{"formula": "SrSc₂Ni₂As₃", "sg": "C2/c", "xc": "ML-r2SCAN+rVV10", "Drude plasma energy ħΩ_p [eV]": 2.17}